Q: What does ML-r²SCAN+rVV10 give for P4bm Ba2TiSi2O8(100) on Fd-3m PrPt2(100), fit 2 (remark: this method failed a lab check)?
A: The work of separation per unit area is 1.59 J m⁻².

Q: What does ML-r²SCAN+rVV10 give for tetragonal ScVO4(110) covered by fcc Ni(100) (remark: this method failed a lab check)?
A: The work of separation per unit area is 1.58 J m⁻².

Q: What does ML-r²SCAN+rVV10 give for cubic KZnF3(100) covered by cubic NbN(100) (remark: this method failed a lab check)?
A: The work of separation per unit area is 1.37 J m⁻².

Q: What does ML-r²SCAN+rVV10 give for antifluorite Li2O(111) covered by cubic LaZn(100), coincidence cell 2 (remark: this method failed a lab check)?
A: The work of separation per unit area is 0.62 J m⁻².

Q: What does ML-r²SCAN+rVV10 give for cubic Ge(110) covered by tetragonal CuAl2(211) (remark: this method failed a lab check)?
A: The work of separation per unit area is 1.87 J m⁻².

Task: estimate the ML-r²SCAN+rVV10 result for monoclinic HgCdO2(11-1) covered by monoclinic TiS3(001) (remark: this method failed a lab check).
Answer: work of separation per unit area 0.39 J m⁻²

Task: estimate the ML-r²SCAN+rVV10 result for cubic ZnS(110) covered by tetragonal SrGa4(101) (remark: this method failed a lab check).
Answer: work of separation per unit area 0.93 J m⁻²

Q: What does ML-r²SCAN+rVV10 give for hexagonal WC(10-10) covered by NaCl-type HoAs(100) (remark: this method failed a lab check)?
A: The work of separation per unit area is 1.87 J m⁻².

Task: estimate the ML-r²SCAN+rVV10 result for bcc Mo(111) covered by α-Al(110), coincidence cell 2 (remark: this method failed a lab check).
Answer: work of separation per unit area 4.25 J m⁻²

Q: What does ML-r²SCAN+rVV10 give for cubic SrTiO3(110) covered by rutile IrO2(100) (remark: this method failed a lab check)?
A: The work of separation per unit area is 2.29 J m⁻².

Task: estimate the ML-r²SCAN+rVV10 result for tetragonal TaP(101) covered by fcc Pt(111) (remark: this method failed a lab check).
Answer: work of separation per unit area 4.23 J m⁻²

Task: estimate the ML-r²SCAN+rVV10 result for orthorhombic Sr3Sn2O7(100) covered by cubic LaPd3(100) (remark: this method failed a lab check).
Answer: work of separation per unit area 1.50 J m⁻²

Q: What does ML-r²SCAN+rVV10 give for cubic Cs2TeCl6(111) covered by tetragonal TiAl(110) (remark: this method failed a lab check)?
A: The work of separation per unit area is 0.88 J m⁻².

Task: estimate the ML-r²SCAN+rVV10 result for cubic CdTe(110) covered by cubic PbS(111) (remark: this method failed a lab check).
Answer: work of separation per unit area 0.31 J m⁻²

Task: estimate the ML-r²SCAN+rVV10 result for rhombohedral SnSb2Te4(0001) covered by trigonal Ag2BaS2(0001), coincidence cell 2 (remark: this method failed a lab check).
Answer: work of separation per unit area 0.51 J m⁻²

Q: What does ML-r²SCAN+rVV10 give for tetragonal BaTiO3(100) covered by tetragonal InGaSb2(100) [zincblende (110)] (remark: this method failed a lab check)?
A: The work of separation per unit area is 0.51 J m⁻².

Q: What does ML-r²SCAN+rVV10 give for cubic NaCl(100) covered by hexagonal CrSi2(10-10) (remark: this method failed a lab check)?
A: The work of separation per unit area is 0.63 J m⁻².

Task: estimate the ML-r²SCAN+rVV10 result for η′-Cu6Sn5(100) covered by tetragonal MoO2(100) (remark: this method failed a lab check).
Answer: work of separation per unit area 0.85 J m⁻²

Q: What does ML-r²SCAN+rVV10 give for tetragonal InGaAs2(100) [zincblende (110)] covered by tetragonal SnO2(110) (remark: this method failed a lab check)?
A: The work of separation per unit area is 1.16 J m⁻².

Q: What does ML-r²SCAN+rVV10 give for monoclinic PbTi3O7(001) covered by rhombohedral RbNdO2(0001) (remark: this method failed a lab check)?
A: The work of separation per unit area is 0.41 J m⁻².

Task: estimate the ML-r²SCAN+rVV10 result for rhombohedral NaInSe2(10-11) covered by monoclinic YTaO4(010) (remark: this method failed a lab check).
Answer: work of separation per unit area 0.40 J m⁻²

Task: estimate the ML-r²SCAN+rVV10 result for tetragonal AlGaAs2(001) [zincblende (100)] covered by hexagonal CuI(11-20) (remark: this method failed a lab check).
Answer: work of separation per unit area 0.53 J m⁻²

Q: What does ML-r²SCAN+rVV10 give for tetragonal Ba2ZrO4(110) covered by cubic BeS(111)B (remark: this method failed a lab check)?
A: The work of separation per unit area is 1.51 J m⁻².

Task: estimate the ML-r²SCAN+rVV10 result for monoclinic Sc2Si2O7(110) covered by MAX-phase Ti2GaN(0001) (remark: this method failed a lab check).
Answer: work of separation per unit area 2.02 J m⁻²

Task: estimate the ML-r²SCAN+rVV10 result for cubic Li2S(111) covered by trigonal ZrS2(0001) (remark: this method failed a lab check).
Answer: work of separation per unit area 0.30 J m⁻²

Task: estimate the ML-r²SCAN+rVV10 result for orthorhombic SiS2(010) covered by trigonal SiTe2(0001) (remark: this method failed a lab check).
Answer: work of separation per unit area 0.18 J m⁻²

Q: What does ML-r²SCAN+rVV10 give for F-43m CdSe(110) on Pnma MoO3(100) (remark: this method failed a lab check)?
A: The work of separation per unit area is 0.18 J m⁻².

Q: What does ML-r²SCAN+rVV10 give for hexagonal Ti(0001) covered by tetragonal MnPd(110) (remark: this method failed a lab check)?
A: The work of separation per unit area is 4.04 J m⁻².

Task: estimate the ML-r²SCAN+rVV10 result for cubic TaC(100) covered by hexagonal TaB2(10-11) (remark: this method failed a lab check).
Answer: work of separation per unit area 2.47 J m⁻²

Q: What does ML-r²SCAN+rVV10 give for Pm-3m TbHg(100) on Fm-3m SrTe(100) (remark: this method failed a lab check)?
A: The work of separation per unit area is 0.94 J m⁻².

Task: estimate the ML-r²SCAN+rVV10 result for I-42m V3S(101) on P42/mnm TiO2(100), fit 3 (remark: this method failed a lab check).
Answer: work of separation per unit area 2.09 J m⁻²

Task: estimate the ML-r²SCAN+rVV10 result for cubic CdS(100) covered by L10 NbIr(110), coincidence cell 2 (remark: this method failed a lab check).
Answer: work of separation per unit area 2.77 J m⁻²